These calculated values have been blurred a little, so none is exact

approximate HSE06 run on 4H-SiC (space group P63mc), nearest-neighbor pair of a fluorine atom at an interstitial site and a magnesium atom occupying a silicon site finished: (0/-1) level measured from the valence band maximum = 1.62 eV
approximate HSE06 run on HfSiO4 (space group I41/amd), vacancy on the Hf site finished: location of ε(0/-2) above the valence band edge = 1.72 eV
approximate HSE06 run on bixbyite Y2O3, Y vacancy (remark: the host may rearrange around v_Y(+1)) finished: transition level above valence band (+1/0) = 1.13 eV
approximate HSE06 run on α-quartz SiO2, B_Si-F_i complex (remark: B_Si–F_i(0) can rearrange into a lower defect; B_Si–F_i can rearrange into a lower defect) finished: transition level above valence band (0/-1) = 4 eV
approximate HSE06 run on zinc-blende GaAs (space group F-43m), missing arsenic atom beside silicon at a gallium site (remark: Si_Ga–v_As(-1) can rearrange into a lower defect; Si_Ga–v_As(-2) can rearrange into a lower defect; Si_Ga–v_As can rearrange into a lower defect; at or just beyond a band edge in HSE06) finished: (-1/-2) level measured from the valence band maximum = 1.78 eV
approximate HSE06 run on cubic diamond (C), Mg_C substitution beside aluminum on the carbon site finished: transition level above valence band (+1/0) = 0.6 eV
approximate HSE06 run on HfO2 (space group Pca21), substitutional Mg on the Hf sublattice (remark: the host may rearrange around Mg_Hf(+1); the host may rearrange around Mg_Hf(0)) finished: +1/0 level relative to the VBM = 0.82 eV
approximate HSE06 run on zinc-blende ZnS (space group F-43m), nearest-neighbor pair of substitutional Cl on the S sublattice and substitutional Al on the Zn sublattice (remark: Al_Zn–Cl_S(+2) is lower with its parts further apart; the host may rearrange around Al_Zn–Cl_S(0)) finished: E(+2/0) − E_VBM = 2.35 eV
approximate HSE06 run on α-Al2O3 (space group R-3c), nearest-neighbour pair of N on the O sublattice and the V_O defect finished: energy of the +4/+3 transition above the valence band top = 0.91 eV
approximate HSE06 run on wurtzite GaN, nearest-neighbor pair of a F_i interstitial and substitutional Mn on the Ga sublattice (remark: Mn_Ga–F_i can rearrange into a lower defect) finished: +1/0 level, VBM-referenced = 0.12 eV
approximate HSE06 run on zinc-blende InP, one Si atom in place of a host In atom and the P_In substitutional defect on neighbouring sites finished: thermodynamic charge transition level (+2/+1) from the valence band = -0.29 eV
approximate HSE06 run on β-Ga2O3, Ge-on-Ga substitution and substitutional F on the O site on neighbouring sites finished: (+2/0) level measured from the valence band maximum = 3.43 eV
approximate HSE06 run on hexagonal La2O3, O vacancy directly beside an interstitial H atom (remark: the atom fills the vacancy) finished: E(+1/-2) − E_VBM = 4.74 eV
approximate HSE06 run on silicon, nearest-neighbor pair of an O interstitial and a Si vacancy finished: energy of the 0/-1 transition above the valence band top = 0.45 eV
approximate HSE06 run on wurtzite AlN (space group P63mc), first-neighbour pair formed by the Si-on-Al substitution and a single Ca atom replacing Al finished: location of ε(+2/+1) above the valence band edge = 0.65 eV
approximate HSE06 run on 2H-WSe2 (space group P63/mmc), vacancy left by a missing W atom adjacent to one P atom in place of a host Se atom (remark: P_Se–v_W(-3) may not be converged; P_Se–v_W can rearrange into a lower defect) finished: -2/-3 level, VBM-referenced = 1.43 eV